Estimates for ideal, clean interfaces

1. Ge2ON2(100) with a ScAl3(110) overlayer: ML-predicted r2SCAN+rVV10 (remark: this method failed a lab check: work of separation) work of separation per unit area 3.26 J m-2
2. P63/mmc Pt2Si3(0001) on Pnma CoB(001): ML-predicted r2SCAN+rVV10 work of separation per unit area 3.47 J m-2
3. Fd-3m LaPt2(111) on P4/nmm SrTiN2(001): ML-predicted r2SCAN+rVV10 (remark: this method failed a lab check: work of separation) work of separation per unit area 1.24 J m-2
4. I4/mmm NbPd3(112) on I-42d AgInSe2(101): ML-predicted r2SCAN+rVV10 (remark: this method failed a lab check: work of separation) work of separation per unit area 1.96 J m-2
5. LaOF(100) with an Ir(111) overlayer: ML-predicted r2SCAN+rVV10 (remark: this method failed a lab check: work of separation) work of separation per unit area 1.09 J m-2
6. P63/mmc Be(10-10) on P21 Te2O5(001): ML-predicted r2SCAN+rVV10 (remark: this method failed a lab check: work of separation) work of separation per unit area 2.08 J m-2
7. P63/mmc Os(0001) on Pm-3m VTc(110): ML-predicted r2SCAN+rVV10 work of separation per unit area 6.56 J m-2
8. Cs2PbCl6(110) with a Ge4As2Te7(0001) overlayer: ML-predicted r2SCAN+rVV10 work of separation per unit area 0.29 J m-2
9. Pm-3m AuZn(100) on I4/m Nb4N5(001): ML-predicted r2SCAN+rVV10 work of separation per unit area 2.35 J m-2
10. Ti(0001) on top of B-terminated HfB2(0001): ML-predicted r2SCAN+rVV10 (remark: this method has passed no lab check, and failed one on pairs that react) interface separation energy 6.85 J m-2
11. P4/mmm FePd(101) on P4/nmm LaCuOSe(100): ML-predicted r2SCAN+rVV10 (remark: this method failed a lab check: work of separation) work of separation per unit area 1.48 J m-2
12. LuRh2(111) with a Cu3Al(100) overlayer: ML-predicted r2SCAN+rVV10 work of separation per unit area 3.96 J m-2
13. Au(111) on Ga-ended Ti2GaC(0001) (211 MAX structure): ML-predicted r2SCAN+rVV10 (remark: this method has passed no lab check, and failed one on pairs that react) interface separation energy 2.59 J m-2
14. Ta(111) with a MnGa(001) overlayer: ML-predicted r2SCAN+rVV10 work of separation per unit area 4.37 J m-2
15. CaCO3(10-11) with a Ti3AlN(111) overlayer: ML-predicted r2SCAN+rVV10 (remark: this method failed a lab check: work of separation) work of separation per unit area 1.1 J m-2
16. RbDyO2(10-14) with a Cr2AlC(0001) overlayer: ML-predicted r2SCAN+rVV10 (remark: this method failed a lab check: work of separation) work of separation per unit area 1.62 J m-2
17. Fe2O3(01-12) with a ScPO4(110) overlayer: ML-predicted r2SCAN+rVV10 work of separation per unit area 0.45 J m-2
18. I-4 Ni3P(110) on R-3m Sb2Te3(0001): ML-predicted r2SCAN+rVV10 (remark: this method failed a lab check: work of separation) work of separation per unit area 0.97 J m-2
19. CuTe(001) with a CoAl(110) overlayer: ML-predicted r2SCAN+rVV10 work of separation per unit area 1.38 J m-2
20. NbP(101) with a CuS(0001) overlayer: ML-predicted r2SCAN+rVV10 work of separation per unit area 2.4 J m-2
21. Rb2O(100) with a MgTa2O6(100) overlayer: ML-predicted r2SCAN+rVV10 work of separation per unit area 0.58 J m-2
22. NiSi(001) with a Ta2Si(112) overlayer: ML-predicted r2SCAN+rVV10 work of separation per unit area 4.49 J m-2
23. F-43m AlAs(110) on I-42d ZnSiAs2(101): ML-predicted r2SCAN+rVV10 work of separation per unit area 0.9 J m-2
24. Cmcm CaAg(010) on P-421m BaS3(100): ML-predicted r2SCAN+rVV10 (remark: this method failed a lab check: work of separation) work of separation per unit area 2.57 J m-2
25. Zr2Ni(101) with a Ta2GaC(0001) overlayer: ML-predicted r2SCAN+rVV10 work of separation per unit area 3.95 J m-2
26. P63/mmc Cd(0001) on Fd-3m HfW2(111): ML-predicted r2SCAN+rVV10 work of separation per unit area 3.25 J m-2
27. Ta(110) on W-ended W2B(001) (CuAl2 structure): ML-predicted r2SCAN+rVV10 (remark: this method has passed no lab check, and failed one on pairs that react) interface separation energy 6.11 J m-2
28. B6O(0001) with a Cd(0001) overlayer: ML-predicted r2SCAN+rVV10 (remark: this method failed a lab check: work of separation) work of separation per unit area 1.77 J m-2
29. Na3P(10-10) with a V2GaC(0001) overlayer: ML-predicted r2SCAN+rVV10 (remark: this method failed a lab check: work of separation) work of separation per unit area 0.9 J m-2
30. CuTe(001) with a cubic TaN(100) overlayer: ML-predicted r2SCAN+rVV10 work of separation per unit area 1.2 J m-2
31. Sr3SnO(100) with an Ag(110) overlayer: ML-predicted r2SCAN+rVV10 work of separation per unit area 1.62 J m-2
32. Cu2SiSe3(010) with a TaMoN(001) overlayer: ML-predicted r2SCAN+rVV10 (remark: this method failed a lab check: work of separation) work of separation per unit area 1.12 J m-2